These calculated values have been blurred a little, so none is exact

At the approximate HSE06 level, a vacancy of Si next to interstitial O in diamond cubic Si shows a fixed-charge binding energy (q = 0) of 1.88 eV.